Neural-network predictions for materials that may not exist

Calculations on a-Sn–Pb–Zn–Si–O (13 at.% Sn, 10.9 at.% Pb, 10.5 at.% Zn, 6.1 at.% Si and 59.5 at.% O) with ML-r²SCAN+rVV10 (remark: a learned potential made the glass) yield a formation energy of -1.90 eV/atom.
With ML-r²SCAN+rVV10, we obtain for amorphous Ge39Se24Ag23S14 (remark: a learned potential made the glass) a formation energy of -0.06 eV/atom.